Approximate values from a learned model for possibly hypothetical materials:

formula, space group, system, method, ionization potential [eV]
K3GdLa2O6, C2/m, (131) surface, ML-r2SCAN, 3.63
CoTiTeO6, P-31c, (0001) surface, ML-r2SCAN+U+rVV10, 7.06
Al4Ga2Se3SO2, Cm, (11-3)-oriented surface, ML-r2SCAN, 5.39
Na2CdTiSe4, Pc, (010) surface, ML-r2SCAN+rVV10, 5.67
Sr2AgScO4, P4/mmm, (101)-oriented surface, ML-r2SCAN, 4.15
SiC, Pbam, (010)-oriented surface, ML-r2SCAN, 5.63
BaLaTaO5, P21/c, (100) surface, ML-r2SCAN, 4.74
KFeSe2, C2/c, (111)-oriented surface, ML-r2SCAN+D4, 4.68